A fitted model's guesses for materials that may not exist:

[ML-r2SCAN+rVV10 with HSE06 band edges] hexagonal Pr (0001) on top of orthorhombic BaI2 (001), fit 3 (remark: this method failed a lab check; 4f levels left out): electron barrier = 0.6 eV
[ML-r2SCAN+rVV10 with HSE06 band edges] orthorhombic CaBr2 (100) covered by cubic MgAl2O4 (111): valence offset (film less substrate) = -0.2 eV
[ML-r2SCAN with HSE06 band edges] Mg3P2 (P42/nmc, No. 137), C(P) (remark: further charges may be stable): transition level above valence band (+1/0) = 0.2 eV
[ML-r2SCAN] GaSi10GeP13 (P-3m1): estimated band gap = 0.5 eV
[ML-r2SCAN] amorphous Ta43Bi43C8Te6 oxide (remark: a learned potential made the glass): static dielectric constant = 24
[ML-r2SCAN with HSE06 band edges] MgGeN2 (Pna21, No. 33), Cu(Mg) (remark: further charges may be stable): transition level above valence band (+1/0) = 0.6 eV
[ML-r2SCAN+rVV10] melt-quenched amorphous Ge0.15As0.31Sb0.06Se0.48 (remark: a learned potential made the glass): density = 4.6 g/cm³
[ML-r2SCAN] amorphous As90Y6Ti4 oxide (remark: a learned potential made the glass): formation energy = -1.9 eV/atom
[ML-r2SCAN] FrNbN2 (I-42d, No. 122): formation energy = -0.9 eV/atom
[ML-r2SCAN] KAcP4O12 (Cmmm, No. 65): electronic permittivity = 2.5
[ML-r2SCAN] YTe2Ge2 (I4/mmm, No. 139), pair of Te_Ge and Ge_Te antisite defects, charge: 0: energy to exchange two nearby atoms = 1.3 eV
[ML-r2SCAN+rVV10] Ca2ZnAsN (P21/m), (210) surface: ionization energy = 4.0 eV